RbBe2P3O10 (space group C2/c), at 300 K by ML-r2SCAN+U -> percentage contribution of tunneling to thermal conductivity 17.0
Ga2Sc2Sb2O9 (space group Pbam, no. 55), T/K = 300 by ML-r²SCAN -> percentage contribution of tunneling to thermal conductivity 18.1
Ca3Ge2H3I4Cl3 (space group P-1, no. 2), T/K = 300 by ML-r2SCAN+rVV10 -> percentage contribution of tunneling to thermal conductivity 17.4
LaCuO2 (space group P2_1/m, no. 11), T/K = 300 by ML-r2SCAN+rVV10 -> percentage contribution of tunneling to thermal conductivity 2.2